{"compound": "ScV₃O₉(221) surface", "space_group": "C2/c", "system": "from the bulk band edges", "method": "ML-r²SCAN", "ionization energy [eV]": 9.0}
{"compound": "MgB₄H₉N₃O₁₉", "space_group": "P6₃22", "method": "ML-r²SCAN", "remark": "without LO-TO splitting", "highest zone-center phonon [cm⁻¹]": 3775}
{"compound": "Au(111) on Ni₂B(101)", "method": "ML-r2SCAN+rVV10", "remark": "this method failed a lab check", "work of separation [J/m²]": 3.0}
{"compound": "P21/c La2SiO5(10-1) on P2/c ScTaO4(010)", "method": "ML-r2SCAN+rVV10 with HSE06 band edges", "valence offset (film less substrate) [eV]": 0.5}
{"compound": "Ag₂BaSnSe₄(010) [I222] with a SnTe(100) [Fm3̄m] overlayer", "method": "ML-r2SCAN+rVV10 with HSE06 band edges", "valence offset (film less substrate) [eV]": 0.5}
{"compound": "W₇Rh₂", "space_group": "P2₁/m", "method": "ML-r²SCAN", "predicted band gap [eV]": 0.0}
{"compound": "BaCo3O4", "space_group": "Pmmm", "method": "ML-r2SCAN+U", "bulk modulus [GPa]": 126}
{"compound": "Ca₅Mg₅Sb₂Pd₁₂", "space_group": "Cm", "method": "ML-r²SCAN", "bulk modulus [GPa]": 79}
{"compound": "Ti₂Pd in contact with Si(111), with interfacial Pt", "method": "ML-r2SCAN with HSE06 band edges", "remark": "this method failed a lab check", "electron barrier [eV]": 0.4}
{"compound": "YGaTiO₅(100) surface", "space_group": "C2/c", "method": "ML-r²SCAN", "ionization energy [eV]": 6.6}
{"compound": "TaCoPd(110) surface", "space_group": "Cmcm", "method": "ML-r²SCAN", "work function [eV]": 4.5}
{"compound": "U₂I₃Br₃", "space_group": "R3", "method": "ML-r2SCAN+U+rVV10", "hole mass [m_e]": 15}